These calculated values have been blurred a little, so none is exact

Task: estimate the approximate HSE06 result for the nearest-neighbour configuration of an empty Hf lattice site and one Si atom in place of a host Hf atom in monoclinic HfO2 (remark: the host may rearrange around Si_Hf–v_Hf(0); Si_Hf–v_Hf can rearrange into a lower defect; the host may rearrange around v_Hf(0)).
Answer: binding energy in the neutral charge state 0.73 eV